| Crystal | Symmetry | Case | Functional | Remark | Result |
|---|---|---|---|---|---|
| monoclinic Y7LaO12 | C2/c | carbon at the oxygen position | ML-r2SCAN with HSE06 band edges | further charges may be stable | charge-state transition level (0/-) referenced to the VBM 3.22 eV |
| BaGa4O7 | P63/m | - | ML-r2SCAN meta-GGA | - | me* 0.32 m0 |
| orthorhombic BiBaP | Cmcm | - | ML-r2SCAN+rVV10 | - | shear modulus 21.7 GPa |
| tetragonal Mo3Se2Cl2O5F3 | P-42_1m | - | ML-r2SCAN+U | without LO-TO splitting | highest-frequency Γ mode without LO–TO splitting 907 cm⁻¹ |